Surrogate-model predictions

{"formula": "Ag", "sg": "Fm-3m", "case": "Ga migration by the vacancy mechanism, fcc, on Ag's site, paired with a vacancy of Ag", "xc": "ML-estimated r2SCAN", "long-range migration barrier [eV]": 0.55}
{"formula": "Sc2O3", "sg": "Ia-3", "case": "strontium migration by the vacancy mechanism, bixbyite, on Sc's site, paired with a vacancy of Sc, charge -4", "xc": "surrogate r2SCAN", "kinetic barrier to long-range diffusion [eV]": 2.66}
{"formula": "GeO2", "sg": "P3121", "case": "Mn atom at an interstitial site with charge +1, α-quartz", "xc": "ML-HSE06", "migration barrier [eV]": 0.31}
{"formula": "InP", "sg": "F-43m", "case": "migration of interstitial Ni, zinc-blende, charge +1", "xc": "ML-predicted HSE06", "kinetic barrier to long-range diffusion [eV]": 0.53}
{"formula": "zinc-blende AlAs", "case": "Se on As moving with a neighbouring V_As in the 0 charge state", "xc": "estimated r2SCAN", "migration barrier [eV]": 3.15}
{"formula": "polar orthorhombic HfO2", "case": "0 state of the Au interstitial", "xc": "ML-HSE06", "migration enthalpy [eV]": 1.26}
{"formula": "Si", "case": "+1 state of vacancy-assisted Pd on Si sites (with V_Si), diamond-cubic", "xc": "ML-estimated HSE06", "long-range migration barrier [eV]": 1.34}
{"formula": "ZnSe", "case": "+1 state of the As interstitial, zinc-blende", "xc": "surrogate r2SCAN", "long-range migration barrier [eV]": 0.57}